{"compound": "P41212 Ti5Si4(001) on Pnma CaTiO3(100)", "method": "ML-r²SCAN+rVV10 with HSE06 band edges", "remark": "this method failed a lab check", "electron barrier [eV]": 0.22}
{"compound": "LaSn3 on 3C-SiC(001)", "method": "ML-r²SCAN", "interface energy [J/m²]": 1.66}
{"compound": "Ni (111) on corundum-type Ga₂O₃ (0001)", "method": "ML-r²SCAN+rVV10", "remark": "this method failed a lab check", "work of separation [J/m²]": 1.48}
{"compound": "tetragonal Ba₄In₂O₂S₅(100)", "space_group": "P4/mbm, tetragonal", "method": "ML-r²SCAN+rVV10", "ionization energy [eV]": 4.72}
{"compound": "non-crystalline Te₃₈Se₃₄Ge₂₈", "method": "ML-r²SCAN with HSE06's shift", "remark": "a learned potential made the glass; this method failed a lab check", "predicted Tauc gap [eV]": 0.90}
{"compound": "N dissolved in Cu at 600 K", "method": "ML-r²SCAN", "free energy of segregation to grain boundaries [eV]": -0.61}
{"compound": "monoclinic Cu₃F₉Na", "space_group": "C2/c, monoclinic", "method": "ML-HSE06", "predicted band gap [eV]": 0.63}
{"compound": "orthorhombic PReZr(121)", "space_group": "Pnma, orthorhombic", "method": "ML-r²SCAN", "surface energy [J/m2]": 1.99}
{"compound": "YGa deposited on diamond (110)", "method": "ML-r²SCAN", "interface energy [J/m²]": 3.58}
{"compound": "amorphous Y63Ti19Si18 oxide", "method": "ML-r²SCAN", "remark": "a learned potential made the glass", "predicted gap with tail states [eV]": 3.57}
{"compound": "non-crystalline La₂O₃-SiO₂ (molar ratio 62.6:37.4)", "method": "ML-r²SCAN", "remark": "a learned potential made the glass", "formation energy [eV/atom]": -3.47}
{"compound": "monoclinic Ca₆Ce₄N₁₁Np", "space_group": "Cc, monoclinic", "method": "ML-r²SCAN", "bulk modulus [GPa]": 114}
{"compound": "ScTiAu4", "space_group": "P4/mmm", "method": "ML-r²SCAN", "plasma frequency [eV]": 3.01}
{"compound": "InHf2NbN4", "space_group": "P21/m", "method": "ML-r²SCAN", "formation energy [eV/atom]": -1.34}
{"compound": "hexagonal HgMoN₂", "space_group": "P6₃mc, hexagonal", "method": "ML-r²SCAN", "phonon-limited resistivity at 300 K [μΩ cm]": 27.0}
{"compound": "tetragonal Rh₅TaZn₄", "space_group": "P4/mmm, tetragonal", "system": "Zn/Ta site exchange, charge: 0", "method": "ML-r²SCAN", "energy to exchange two nearby atoms [eV]": 0.09}
{"compound": "monoclinic S₂Si", "space_group": "P2₁/c, monoclinic", "system": "silicon on the sulfur site (SiS)", "method": "ML-DD-RSH-CAM", "remark": "further charges may be stable", "transition level above valence band (+1/0) [eV]": 1.86}
{"compound": "non-crystalline B₉N₂₉Si₆₂ (ρ = 2.500 g/cm³)", "method": "ML-r²SCAN+rVV10", "remark": "a learned potential made the glass", "formation energy [eV/atom]": -0.33}
{"compound": "rhombohedral AgNbO₃(0001)", "space_group": "R3̄, rhombohedral", "method": "ML-r²SCAN", "ionization energy [eV]": 5.51}
{"compound": "tetragonal BHN₄Sm₃(110)", "space_group": "P4mm, tetragonal", "method": "ML-r²SCAN", "surface energy [J/m2]": 1.08}
{"compound": "Im-3m Li(110) on I-42d ZnSiAs2(110)", "method": "ML-r²SCAN+rVV10", "remark": "this method failed a lab check", "work of separation [J/m²]": 1.77}
{"compound": "R-3m LiPb(01-12) on R-3m B6P(01-12)", "method": "ML-r²SCAN+rVV10 with HSE06 band edges", "remark": "this method failed a lab check", "electron barrier [eV]": 1.35}
{"compound": "non-crystalline SiO₂–MgO–Sc₂O₃ (46.5 mol% SiO₂, 37.2 mol% MgO, 16.3 mol% Sc₂O₃)", "method": "ML-r²SCAN", "remark": "a learned potential made the glass", "formation energy [eV/atom]": -3.14}
{"compound": "Li3FeCl5", "space_group": "I422", "method": "ML-r²SCAN+U+rVV10", "shear modulus [GPa]": 14.5}